Estimates for ideal, clean interfaces

- P63/mmc V2AlC(0001) on Fm-3m SnTe(110): ML-estimated r²SCAN+rVV10 (remark: this method failed a lab check: work of separation) work of separation 2.27 J/m²
- Al3Sc(111) on corundum-type Al2O3(11−20): ML-estimated r²SCAN+rVV10 (remark: this method failed a lab check: a work of adhesion's change between two substrates) work of separation 1.26 J/m²
- orthorhombic ScSi(010)/rhombohedral BaTiO3(11-20) junction: ML-estimated r²SCAN+rVV10 (remark: this method failed a lab check: work of separation) work of separation 1.51 J/m²
- R-3m PtCoO2(01-12) on Pmn21 Cu3PSe4(010): ML-estimated r²SCAN+rVV10 (remark: this method failed a lab check: work of separation) work of separation 1.18 J/m²
- orthorhombic ScGe(010)/cubic LaCd(110) junction: ML-estimated r²SCAN+rVV10 work of separation 1.77 J/m²
- tetragonal Pt2Si(101)/orthorhombic Nb2B3(010) junction: ML-estimated r²SCAN+rVV10 work of separation 4.02 J/m²
- tetragonal RbN3(001)/cubic GaN(110) junction: ML-estimated r²SCAN+rVV10 work of separation 0.83 J/m²
- cubic Ta(100)/cubic MgIn2S4(100) junction: ML-estimated r²SCAN+rVV10 (remark: this method failed a lab check: work of separation) work of separation 2.86 J/m²
- rhombohedral Ga2O3(01-12)/rhombohedral MgB9N(0001) junction: ML-estimated r²SCAN+rVV10 work of separation 2.11 J/m²
- Pnnm PtGe2(010) on I4/mmm SnF4(001): ML-estimated r²SCAN+rVV10 (remark: this method failed a lab check: work of separation) work of separation 0.34 J/m²
- hexagonal Tb(0001)/cubic YRh2(100) junction: ML-estimated r²SCAN+rVV10 work of separation 3.71 J/m²
- I4/mcm Fe2B(101) on P6/mmm TaB2(0001): ML-estimated r²SCAN+rVV10 work of separation 4.91 J/m²
- Pm-3m HfRu(110) on Fm-3m LiBr(100): ML-estimated r²SCAN+rVV10 (remark: this method failed a lab check: work of separation) work of separation 0.55 J/m²
- cubic Cu3TaTe4(110)/cubic ZnTe(100) junction: ML-estimated r²SCAN+rVV10 work of separation 0.52 J/m²
- cubic LiGa(111)/orthorhombic Cu2SnTe3(101) junction: ML-estimated r²SCAN+rVV10 work of separation 1.3 J/m²
- cubic RuSi(100)/monoclinic Y2GeO5(110) junction: ML-estimated r²SCAN+rVV10 work of separation 1.6 J/m²